{"formula": "CsHgCl3", "sg": "P32", "case": "temperature: 300", "xc": "ML-r²SCAN+rVV10", "mean κ_lat at 300 K with no phonon–isotope scattering (r2SCAN phonon BTE) [W/(m K)]": 0.34}
{"formula": "barium calcium selenide BaCaSe2", "sg": "P63/mmc, no. 194", "xc": "ML-r²SCAN+rVV10", "effective mass (holes) [m_0]": 0.77}
{"formula": "a-Al0.71La0.29Ox", "xc": "ML-DFT-r2SCAN", "remark": "a learned potential made the glass", "DC dielectric constant": 13.5}
{"formula": "a-Ta0.66Si0.34O2.33", "xc": "ML-r²SCAN with HSE06's shift", "remark": "a learned potential made the glass; this method failed a lab check", "predicted Tauc band gap [eV]": 4.92}
{"formula": "intermetallic NbMn2Co4Bi4", "sg": "P4/mmm, no. 123", "xc": "ML-DFT-r2SCAN", "bulk modulus K [GPa]": 65}
{"formula": "tantalum nitride (10−11) (ε-TaN type) covered by palladium (001)", "xc": "ML-r²SCAN+rVV10", "remark": "this method failed a lab check", "separation work [J/m²]": 3.79}
{"formula": "Ir", "sg": "Fm-3m", "case": "dilute P solute", "xc": "ML-DFT-r2SCAN", "enthalpy of dissolution of the solute from its elemental form [eV]": 1.24}
{"formula": "RhVS3", "sg": "P2/m", "xc": "ML-r²SCAN+rVV10", "bulk modulus K [GPa]": 107}
{"formula": "AgHfO5P", "sg": "C2/c, no. 15", "xc": "ML-DFT-r2SCAN", "remark": "without LO-TO splitting", "maximum zone-center phonon frequency (no LO-TO splitting) [cm^-1]": 1089}
{"formula": "C20H34N4O8", "sg": "C2", "xc": "ML-r²SCAN+rVV10", "effective mass (holes) [m_0]": 11.7}
{"formula": "intermetallic NaAu9Zn3", "sg": "C2/m, no. 12", "xc": "ML-DFT-r2SCAN", "plasma frequency ωp [eV]": 6.00}
{"formula": "Mn8Ga6Cu3Pd3O33", "sg": "C2/c", "xc": "ML-r²SCAN+U", "effective mass (holes) [m_0]": 7.8}
{"formula": "tantalum ruthenium arsenide TaRuAs", "sg": "F-43m, no. 216", "case": "As-site vacancy", "xc": "ML-r²SCAN with HSE06 band edges", "remark": "further charges may be stable", "acceptor level (0/-1) above Ev [eV]": 0.79}
{"formula": "Pbcn W2C(101) on Cm AlGa3N4(010) [wurtzite (11-20)]", "xc": "ML-r²SCAN+rVV10 with HSE06 band edges", "remark": "this method failed a lab check", "n-type Schottky barrier [eV]": 1.29}
{"formula": "P", "sg": "P-3m1, no. 164", "xc": "ML-r²SCAN and r²SCAN+rVV10", "optical dielectric constant": 8.8}
{"formula": "CaMnSiS4", "sg": "C2/c", "case": "La on Mn's site, in the growth that favours it most", "xc": "ML-r²SCAN with HSE06 band edges", "remark": "further charges may be stable", "ΔHf (EF = E_VBM + Eg/2) [eV]": 1.40}